formula; method; remark; result
Al3Sc(111) on NiGe(210) (MnP structure); ML-r2SCAN+rVV10; this method failed a lab check; work of separation 2.33 J/m²
P6/mmm YSi2(11-20) contact on I4/mmm Na4OI2(001); ML-r2SCAN+rVV10 with HSE06 band edges; this method failed a lab check; electron barrier 1.49 eV